Estimates for ideal, clean interfaces

ML-estimated r2SCAN+rVV10 predicts that Zn(0001) on SiC(11−20) (4H structure) (remark: this method failed its lab check) has a work of separation of 1.7 J/m².
ML-estimated r2SCAN+rVV10 predicts that P6_3/mcm Zr5Si3(10-11) grown on Fm-3m Na2S(111) (remark: this method failed a lab check: work of separation) has a work of separation of 0.9 J/m².